Predictions of a model fitted to DFT for known or invented materials (not calculations)

## LiSrCuF6 in Pna21
ML-r2SCAN shifted to the HSE06 gap results
n(589 nm): 1.62

## BaInO2 in R-3m
ML-r2SCAN shifted to the HSE06 gap results
n(589 nm): 2.44

## Hg14H6BiFN2O4 in P-1
ML-r2SCAN+rVV10 shifted to the HSE06 gap results
n(589 nm): 3.43

## MgEuON in Pca21
ML-r2SCAN shifted to the HSE06 gap results
n(589 nm): 2.58

## MnFe2Cl8 in C2/m
ML-r2SCAN+U+rVV10 shifted to the HSE06 gap results
n(589 nm): 2.00

## Si9P2H4O3F18 in R3m
ML-r2SCAN+rVV10 shifted to the HSE06 gap results
n(589 nm): 1.49

## Sr4AsI5 in C2/m
ML-r2SCAN+rVV10 shifted to the HSE06 gap results
n(589 nm): 2.17

## Ba2Ca2P2O in I4/mmm
ML-r2SCAN shifted to the HSE06 gap results
n(589 nm): 2.90

## ZnGeSn2O6 in R3
ML-r2SCAN+U shifted to the HSE06 gap results
n(589 nm): 2.29

## K3Na2SnBi3 in Ibca
ML-r2SCAN+rVV10 shifted to the HSE06 gap results
n(589 nm): 3.25

## Rb2(OH)(SeH) in Pm
ML-r2SCAN shifted to the HSE06 gap results
n(589 nm): 1.76

## AlFeH2IBr3 in P-1
ML-r2SCAN+rVV10 shifted to the HSE06 gap results
n(589 nm): 2.08